Surrogate-model predictions

surrogate HSE gives a substitutional silicon impurity at the gallium site complexed with a substitutional indium impurity at the gallium site (Si_Ga–In_Ga) in zinc-blende GaAs (#216) a binding energy (positive if they attract) (between neutral defects) of 0.02 eV.
estimated HSE predicts that a substitutional silicon impurity at the zirconium site complexed with a substitutional scandium impurity at the hafnium site (Si_Zr–Sc_Hf) in ordered Hf0.5Zr0.5O2 (#7) (ordered arrangement of the alloy atoms) (remark: shallow levels aren't counted) has a transition level above valence band (+1/0) of 0.75 eV.
estimated HSE predicts that Sn on Al's site next to Zn on Al's site in α-Al2O3 (R-3c) has a binding energy (positive if they attract) (Fermi level at mid-gap) of 0.63 eV.
ML-HSE gives In on W's site next to In on W's site in 2H-WSe2 (P63/mmc) (remark: shallow levels aren't counted) a transition level above valence band (-3/-4) of 1.34 eV.
ML-estimated HSE gives a substitutional antimony impurity at the zirconium site complexed with a substitutional gallium impurity at the zirconium site (Sb_Zr–Ga_Zr) in baddeleyite (ZrO2) (remark: shallow levels aren't counted) a transition level below conduction band (0/-2) of 1.49 eV.
ML-predicted HSE gives the potassium interstitial complexed with a substitutional beryllium impurity (K_i–Be_Si) in Si-I a binding energy (positive if they attract) (Be_Si(-2) + K_i(+1) → Be_Si–K_i(-1)) of 0.97 eV.
estimated HSE predicts that a vacancy on the aluminum sublattice complexed with a substitutional iron impurity at the aluminum site (V_Al–Fe_Al) in wurtzite AlN has a binding energy (positive if they attract) (between neutral defects) of 0.27 eV.
ML-predicted HSE predicts that Zn on In's site next to interstitial Cr in CuAu-I ordered InGaAs2 (P-4m2) (an ordered alloy) has a binding energy (positive if they attract) (Fermi level at the conduction band's bottom) of 0.54 eV.
ML-HSE gives the hydrogen interstitial complexed with a substitutional beryllium impurity at the zinc site (H_i–Be_Zn) in zinc-blende ZnSe a binding energy (positive if they attract) (Be_Zn(0) + H_i(+1) → Be_Zn–H_i(+1)) of 0.39 eV.
estimated HSE predicts that the copper interstitial complexed with a substitutional silver impurity at the hafnium site (Cu_i–Ag_Hf) in ferroelectric orthorhombic HfO2 has a binding energy (positive if they attract) (Ag_Hf(-3) + Cu_i(-1) → Ag_Hf–Cu_i(-4)) of 0.29 eV.
surrogate HSE predicts that a substitutional zinc impurity at the tin site complexed with a substitutional carbon impurity at the oxygen site (Zn_Sn–C_O) in tetragonal rutile SnO2 has a binding energy (positive if they attract) (between neutral defects) of 6.06 eV.
ML-HSE predicts that a substitutional yttrium impurity at the gallium site complexed with a substitutional copper impurity at the gallium site (Y_Ga–Cu_Ga) in beta-Ga2O3 (#12) (remark: shallow levels aren't counted) has a transition level above valence band (+1/0) of 0.58 eV.
estimated HSE gives a vacancy on the boron sublattice complexed with a substitutional sodium impurity at the boron site (V_B–Na_B) in h-BN (#194) a binding energy (positive if they attract) (Na_B(-1) + v_B(-1) → Na_B–v_B(-2)) of 2.97 eV.
surrogate HSE gives the copper interstitial complexed with a substitutional carbon impurity at the gallium site (Cu_i–C_Ga) in hexagonal GaN a binding energy (positive if they attract) (between neutral defects) of 2.98 eV.
surrogate HSE predicts that a substitutional fluorine impurity at the oxygen site complexed with a substitutional carbon impurity at the oxygen site (F_O–C_O) in B4 ZnO (remark: shallow levels aren't counted) has a transition level above valence band (+3/+1) of 0.38 eV.
ML-predicted HSE gives the chlorine interstitial complexed with a substitutional magnesium impurity at the titanium site (Cl_i–Mg_Ti) in anatase (TiO2) a binding energy (positive if they attract) (Fermi level at the host's own trapped hole's level) of 0.47 eV.